Q: What does ML-r2SCAN meta-GGA give for the 4H-SiC(000-1)–Nb5Si3 interface?
A: The interface energy E_int is 2.5 J/m^2.

Task: estimate the ML-r2SCAN with HSE06's shift result for a-(Si0.62Hf0.38)O2 (remark: a learned potential made the glass; this method failed a lab check).
Answer: predicted optical band gap (Tauc) 6.2 eV

Task: estimate the ML-r2SCAN meta-GGA result for the (100) facet of KNaLa2Tl2O8 [P4mm].
Answer: surface energy γ 0.6 J/m^2

Task: estimate the ML-r2SCAN with HSE06 band edges result for an interstitial H atom (H_i) in Cu2Al2TeS3 [C2] (under the most favorable growth conditions for the defect) (remark: further charges may be stable).
Answer: midgap formation energy 1.7 eV

Q: What does ML-r2SCAN+rVV10 with HSE06 band edges give for monolayer GaTe on an Y(0001) electrode (remark: this method failed a lab check)?
A: The ΦBn is 1.0 eV.

Task: estimate the ML-HSE06 hybrid DFT result for Li2FePuO6 [R3].
Answer: ε∞ 6.0

Task: estimate the ML-r2SCAN meta-GGA result for amorphous La60Si26Mo14 oxide (remark: a learned potential made the glass).
Answer: static k value 18

Task: estimate the ML-r2SCAN+rVV10 result for the Ti-ended Ti2GaC(0001)/Ir(111) interface (remark: this method failed a lab check).
Answer: ideal work of separation 6.3 J/m^2

Q: What does ML-r2SCAN meta-GGA give for low-temperature argyrodite Cu8GeS6?
A: The conduction-band effective mass is 0.26 m0.

Task: estimate the ML-r2SCAN meta-GGA result for Mg6Sc2Sn8Pd3Pt4 [P2/m].
Answer: predicted band gap Eg 0.0 eV

Task: estimate the ML-r2SCAN with HSE06's shift result for amorphous Ge73Zn12Si11Mo4 oxide (remark: a learned potential made the glass; this method failed a lab check).
Answer: predicted optical band gap (Tauc) 4.5 eV

Q: What does ML-RPBE give for the (121) facet of germanium monosulfide (GeS) [P4_2/m]?
A: The RPBE ΔE_ads(*O) is 1.0 eV.

Q: What does ML-r2SCAN meta-GGA give for Ge2PS [P-3m1]?
A: The K0 is 31 GPa.

Task: estimate the ML-r2SCAN meta-GGA result for Ga2GeO4 [Ama2].
Answer: effective hole mass 3 m0

Task: estimate the ML-DD-r2SCANH with spin-orbit coupling result for ZnSiAsP [I2_12_12_1].
Answer: predicted band gap Eg 1.8 eV

Q: What does ML-HSE06 hybrid DFT give for Sr7MnRh8Te8O48 [C2]?
A: The predicted band gap Eg is 1.9 eV.